Surrogate-model predictions

crystal & theory & remark & work of separation [J/m²] \\
\hline
BaSe(100)/CaMoO$_4$(101) interface & surrogate r²SCAN+rVV10 & - & 0.77 \\
Zr$_5$Al$_3$C(10$\bar{1}$0)/orthorhombic SrZrO$_3$(001) interface & surrogate r²SCAN+rVV10 & this method failed a lab check: work of separation & 2.05 \\